# Surrogate-model predictions for materials that may not exist (not simulated directly)

Pt$_3$Sc (space group Pm$\bar{3}$m), (211) surface plane
functional: ML-DFT (r2SCAN)
work function: 4.5 eV